According to ML-DFT-r2SCAN, La₂Rh₃Ru [P6₃/mmc, #194] has a resistivity times mean free path along worst axis of 22.5 ×10⁻¹⁶ Ω m². At the ML-DFT-r2SCAN level, Ti4Zn3Ni [Pmmm] shows a resistivity times mean free path along worst axis of 28.7 ×10⁻¹⁶ Ω m². According to ML-r2SCAN+rVV10, Y4SiTeSe2 [P2/m] has a resistivity times mean free path along worst axis of 27.7 ×10⁻¹⁶ Ω m². At the ML-DFT-r2SCAN level, LaHfNi2 [R-3m] shows a resistivity times mean free path along worst axis of 20.7 ×10⁻¹⁶ Ω m². At the ML-DFT-r2SCAN level, CdLaNiPt [R3m, #160] shows a resistivity times mean free path along worst axis of 25.0 ×10⁻¹⁶ Ω m². According to ML-DFT-r2SCAN, InPd₂Ta [P4/mmm, #123] has a resistivity times mean free path along worst axis of 10.6 ×10⁻¹⁶ Ω m². At the ML-DFT-r2SCAN level, GaPtSrZn₂ [Imm2, #44] shows a resistivity times mean free path along worst axis of 18.3 ×10⁻¹⁶ Ω m². At the ML-DFT-r2SCAN level, Ir₂Pt₂RhSnY₃ [Amm2, #38] shows a resistivity times mean free path along worst axis of 30.7 ×10⁻¹⁶ Ω m². According to ML-DFT-r2SCAN, As₂CaO₈Sc [I4̄, #82] has a resistivity times mean free path along worst axis of 63 ×10⁻¹⁶ Ω m². At the ML-DFT-r2SCAN level, TaV₆W [P4/mmm, #123] shows a resistivity times mean free path along worst axis of 8.4 ×10⁻¹⁶ Ω m². At the ML-DFT-r2SCAN level, Nb₂O₃Si₃V₄ [C2/c, #15] shows a resistivity times mean free path along worst axis of 45.1 ×10⁻¹⁶ Ω m². At the ML-DFT-r2SCAN level, Mn₃SbSr₄ [Pmm2, #25] shows a resistivity times mean free path along worst axis of 192 ×10⁻¹⁶ Ω m². At the ML-DFT-r2SCAN level, LaZrIn2 [P4/mmm] shows a resistivity times mean free path along worst axis of 25.3 ×10⁻¹⁶ Ω m². At the ML-DFT-r2SCAN level, AgMg₃Sr₂ [R3̄m, #166] shows a resistivity times mean free path along worst axis of 15.9 ×10⁻¹⁶ Ω m². According to ML-DFT-r2SCAN, Co₂CrPd [I4̄m2, #119] has a resistivity times mean free path along worst axis of 12.9 ×10⁻¹⁶ Ω m². At the ML-DFT-r2SCAN level, Ag₂ScTl [Pmmm, #47] shows a resistivity times mean free path along worst axis of 18.6 ×10⁻¹⁶ Ω m². According to ML-r2SCAN+rVV10, Br₁₀I₃Rb₄ [I4/mmm, #139] has a resistivity times mean free path along worst axis of 874 ×10⁻¹⁶ Ω m². According to ML-DFT-r2SCAN, BaMg2Sc2Si2MoN2 [P42/mnm] has a resistivity times mean free path along worst axis of 129 ×10⁻¹⁶ Ω m². At the ML-r2SCAN+rVV10 level, Be₂LaSb₂ [Cmcm, #63] shows a resistivity times mean free path along worst axis of 175 ×10⁻¹⁶ Ω m². At the ML-DFT-r2SCAN level, Ir₃LaZn₂ [P6/mmm, #191] shows a resistivity times mean free path along worst axis of 15.5 ×10⁻¹⁶ Ω m². According to ML-DFT-r2SCAN, CaGaPt2 [P4/mmm] has a resistivity times mean free path along worst axis of 16.1 ×10⁻¹⁶ Ω m². According to ML-DFT-r2SCAN, AuGa₃In₆Zn₂ [P3, #143] has a resistivity times mean free path along worst axis of 14.8 ×10⁻¹⁶ Ω m². At the ML-DFT-r2SCAN level, Fe₂Se₃ [R3̄, #148] shows a resistivity times mean free path along worst axis of 124 ×10⁻¹⁶ Ω m². According to ML-DFT-r2SCAN, AgNi2Al3 [Cmcm] has a resistivity times mean free path along worst axis of 15.8 ×10⁻¹⁶ Ω m².